Surrogate-model predictions

estimated r²SCAN+rVV10 run on I4/mmm TiH2(101) on a P6_3/mmc Os(0001) substrate finished: work of separation = 3.89 J/m²
estimated r²SCAN+rVV10 run on P-3m1 Sc2C(0001) on a P6_3/mmc InSe(0001) substrate (remark: this method failed a lab check: work of separation) finished: work of separation = 1.92 J/m²
estimated r²SCAN+rVV10 run on R-3m Bi(0001) on a P-3m1 HfSe2(0001) substrate (remark: this method failed a lab check: work of separation) finished: work of separation = 0.35 J/m²
estimated r²SCAN+rVV10 run on Pmn2_1 Cu2CdSiS4(110) on a 4H SiC(10-10) substrate finished: work of separation = 1.91 J/m²
estimated r²SCAN+rVV10 run on P-3m1 SrZn2P2(0001) on an I4_1/amd CaCrO4(101) substrate finished: work of separation = 0.67 J/m²
estimated r²SCAN+rVV10 run on Pt(001) on Al-ended Nb2AlC(0001) (211 MAX structure) (remark: this method has passed no lab check, and failed one on pairs that react) finished: work of separation = 5.8 J/m²
estimated r²SCAN+rVV10 run on Fm-3m Ca(110) on P6322 Ni3N(0001) finished: work of separation = 3.21 J/m²
estimated r²SCAN+rVV10 run on P4_2/nmc ZrO2(001) on a P-1 HfZrO4(001) [baddeleyite (001)] substrate finished: work of separation = 3.55 J/m²
estimated r²SCAN+rVV10 run on Fm-3m TbN(100) on an I-42m Cu2CdSnS4(001) substrate finished: work of separation = 0.98 J/m²
estimated r²SCAN+rVV10 run on P-6m2 WC(10-10) on Pnma BaCu2S2(100) (remark: this method failed a lab check: work of separation) finished: work of separation = 1.98 J/m²
estimated r²SCAN+rVV10 run on P4/mmm NbIr(101) on a P-3m1 TiTe2(0001) substrate finished: work of separation = 1.6 J/m²
estimated r²SCAN+rVV10 run on P6_3/mmc Ti(0001) on a Pm-3n Mo3Si(100) substrate finished: work of separation = 5.15 J/m²
estimated r²SCAN+rVV10 run on I-4 ZnGa2Se4(001) on Pnma SrHfO3(101) finished: work of separation = 1.35 J/m²
estimated r²SCAN+rVV10 run on P4_2/mnm GeO2(110) on a Fm-3m SrS(100) substrate finished: work of separation = 0.74 J/m²
estimated r²SCAN+rVV10 run on Pm-3m TiTc(110) on I4/mmm La2BiO2(101) finished: work of separation = 2.01 J/m²
estimated r²SCAN+rVV10 run on Immm V3B4(110) on a P6_3/mmc Lu(0001) substrate finished: work of separation = 3.93 J/m²
estimated r²SCAN+rVV10 run on Im-3m W(110) on a Pnma BaCu2Se2(001) substrate (remark: this method failed a lab check: work of separation) finished: work of separation = 2.91 J/m²
estimated r²SCAN+rVV10 run on Pnma Co2Si(001) on a C2/m BaBiO3(111) substrate (remark: this method failed a lab check: work of separation) finished: work of separation = 2.99 J/m²
estimated r²SCAN+rVV10 run on I-42d CuGaSe2(110) on Fm-3m CaF2(110) finished: work of separation = 0.66 J/m²
estimated r²SCAN+rVV10 run on I4_1/amd MoB(001) on an I-4 ZnIn2Te4(100) substrate (remark: this method failed a lab check: work of separation) finished: work of separation = 1.21 J/m²
estimated r²SCAN+rVV10 run on I4/mmm In(101) on a P6_3/mmc Co(10-11) substrate finished: work of separation = 2.46 J/m²
estimated r²SCAN+rVV10 run on Imm2 Cu2SnTe3(101) on a Cmcm ZrGe2(010) substrate finished: work of separation = 1.3 J/m²
estimated r²SCAN+rVV10 run on interface between Re(0001) and CoSi(110) (FeSi structure) (remark: this method has passed no lab check, and failed one on pairs that react) finished: work of separation = 4.09 J/m²
estimated r²SCAN+rVV10 run on Fm-3m Ir(110) on a Fm-3m SrF2(110) substrate (remark: this method failed a lab check: work of separation) finished: work of separation = 0.71 J/m²